Machine-learning estimates, not calculations

zinc-blende GaAs, one Se atom in place of a host As atom directly beside the Ti-on-Ga substitution
functional: ML-estimated HSE06
Fermi-level-dependent binding energy at the conduction band's bottom: 0.18 eV

hexagonal La2O3 in P-3m1, molybdenum substituting for lanthanum paired with a Ni_i interstitial
functional: ML-predicted HSE06
remark: shallow levels aren't counted
thermodynamic charge transition level (+1/0) from the valence band: 3.8 eV

monoclinic HfO2, Ca on Hf's site next to Cd on Hf's site
functional: estimated HSE06
remark: shallow levels aren't counted
thermodynamic -2/-4 level above the valence band: 2.06 eV

ZrSiO4 in I41/amd, interstitial zinc diffusion, zircon-type, charge +2
functional: ML-predicted r2SCAN
rate-limiting migration barrier: 0.08 eV